ML estimates for possibly hypothetical materials (not simulated directly).

## Tl₆PbI₈ (thallium lead iodide) [R-3]
ML-r²SCAN+rVV10 results
hole mass: 1.16 m_e